Learned estimates of DFT results for materials that may not exist:

At the ML-r²SCAN0 level, Mg(ISb₃)₂·H₂Sb (P2₁/c, no. 14) shows a static k value of 12.8.
At the ML-r²SCAN and r²SCAN+rVV10 level, silver tetrabromoaluminate (P4̄2c, no. 112) shows a static k value of 4.77.
According to ML-r²SCAN, Na3LiWO5 (P-1) has a static k value of 11.3.
According to ML-r²SCAN, Mg₂CdSn₃As₂P₄ (P4̄m2, no. 115) has a static k value of 12.2.
According to ML-r²SCAN+U and HSE06, cubic Ni₃B₇O₁₃Cl boracite has a static k value of 11.1.
At the ML-r²SCAN+rVV10 level, SrSb₂F₁₂ (P1̄, no. 2) shows a static k value of 6.00.
According to ML-r²SCAN, PdTeO4 (C2/c) has a static k value of 8.3.
According to ML-r²SCAN and HSE06, NaGdO2 (Pnma) has a static k value of 14.7.
At the ML-r²SCAN and r²SCAN+rVV10 level, NaLi₂LaAs₂ (P3̄m1, no. 164) shows a static k value of 23.5.
According to ML-r²SCAN+U+rVV10 and HSE06, copper(II) bromide (C2/m, no. 12) has a static k value of 7.1.
According to ML-r²SCAN and r²SCAN+rVV10, Cu₄Zr₇S₁₆ (R3m, no. 160) has a static k value of 22.5.
At the ML-r²SCAN level, Al₄Hf₃O₁₂ (P1̄, no. 2) shows a static k value of 16.5.